Provenance: each value below was estimated by a machine-learned model emulating the named method, and none was calculated or measured. Some random noise has been added.

Evaluating the relaxed work of separation for rock salt-type sodium chloride (110) coated with iron(110), with 9.1 atoms of Si per square nanometre at the boundary (remark: this method failed a lab check: a work of adhesion's change between two substrates) with ML-predicted r2SCAN+rVV10 gives 0.6 J m-2.
In the case of Ba on Ti's site next to interstitial Al in rutile TiO2 (P42/mnm), the binding energy (positive if they attract) (between neutral defects) from ML-predicted hybrid DFT (HSE06) is 4.5 eV.
We report the ML-predicted DFT (r2SCAN) work of adhesion (energy per area to part the interface into relaxed surfaces, leaving the impurity where the energy is lower) for ruthenium(0001)/tantalum nitride (001) (rock salt type) with 7.3e14 atoms/cm² of Zr between film and substrate (remark: not checked against measurements) as 2.03 J m-2.
Here the relaxed work of separation (impurity left on the energetically preferred surface) for rhodium(111) in contact with CuAl2-type dinickel boride (101) across an interface containing 2.4e14 F atoms per square centimetre (remark: this method has passed no lab check, and failed one on pairs that react) is given by ML-predicted r2SCAN+rVV10 as 3.5 J m-2.
